Estimated by a model fitted to DFT

Within ML-estimated r2SCAN+rVV10, P63mc MoN(11-20) on P63/mmc Ti3Al(0001) is found to have a work of separation of 5.4 J/m².
Within ML-estimated r2SCAN+rVV10, Rh (111) in contact with C-terminated WC (0001) (tungsten carbide type) (remark: this method has passed no lab check, and failed one on pairs that react) is found to have a work of separation of 5.6 J/m².